Neural-network predictions for possibly hypothetical materials (not first-principles results)

Crystal; Symmetry; Functional; Remark; Result
MgFeSe4O10; P2/c; ML-r2SCAN+U and HSE06; -; high-frequency dielectric constant 3.67
ScFe4Ge6(011) surface; Fmm2, No. 42; ML-RPBE; -; RPBE-calculated hydrogen adsorption energy ΔE_H* -0.27 eV
monolayer WS2 on Ag(100); -; ML-r2SCAN+rVV10 with HSE06 band edges; this method failed a lab check; barrier height Φ_Bn 0.49 eV
BN(110) [F-43m] on top of CuSe2(010) [Pnnm]; -; ML-r2SCAN+rVV10; this method failed a lab check; work of separation W_sep 0.39 J/m2